GaBSb2 (I-42d), temp. 300 K; ML-r2SCAN+rVV10; lattice contribution to thermal conductivity in the isotopically pure limit 47 W m⁻¹ K⁻¹